Estimated by a model fitted to DFT

ML-HSE06 gives the Ti-on-Ga substitution paired with substitutional Y on the Ga site at nearest-neighbour distance in beta-Ga2O3 [C2/m] a complex binding energy, Ti_Ga(0) + Y_Ga(0) → Ti_Ga–Y_Ga(0) of 0.04 eV.
ML-HSE06 gives an extra Fe atom between lattice sites and P substituting for As side by side in zinc-blende GaAs a binding energy of the +1 complex of 0.08 eV.
ML-estimated r2SCAN gives Lu atom at an interstitial site [+1] in α-Al2O3 a migration enthalpy of 2.54 eV.
surrogate r2SCAN gives the 0 state of Si_Se + V_Se complex in ZnSe [F-43m] (zinc-blende) a hopping barrier for long-range diffusion of 1.89 eV.